Estimated by a model fitted to DFT

A nearest-neighbor pair of a F atom at an interstitial site and Cl substituting for N in wurtzite GaN was studied in surrogate HSE06, where its complex binding energy, Cl_N(+2) + F_i(-1) → Cl_N–F_i(+1) equals 1.39 eV. The 1NN complex of S at a site normally held by O with K on the La sublattice in hexagonal La2O3 in P-3m1 was studied in ML-HSE06, where its complex binding energy, K_La(-2) + S_O(+6) → K_La–S_O(+4) equals 2.84 eV. The La-on-Si substitution directly beside an empty N lattice site in orthorhombic Si2N2O was studied in ML-HSE06, where its association energy for La_Si(+1) + v_N(+1) → La_Si–v_N(+2) equals 3.57 eV. The Cu_i defect next to Al at a site normally held by Zr in monoclinic ZrO2 was studied in surrogate HSE06, where its complex binding energy for total charge +1 equals 1.39 eV. The Ba_Si-Br_O complex in alpha-quartz SiO2 in P3221 was studied in ML-predicted HSE06, where its binding energy with pair and constituents neutral equals 6.44 eV. A complex of germanium in place of one carbon atom and an extra, interstitial copper atom in diamond was studied in surrogate HSE06, where its binding energy (positive if they attract) (between neutral defects) equals 0.1 eV. Within estimated HSE06, a complex of Li replacing an Al atom and a Na atom at an interstitial site in wurtzite AlN in P63mc is found to have a binding energy (positive if they attract) (Fermi level at the conduction band's bottom) of 1.83 eV. Within ML-HSE06, Ag in place of one Si atom paired with Cl at a Si site in diamond cubic Si is found to have a binding energy when E_F lies at the valence band's top of 1.84 eV.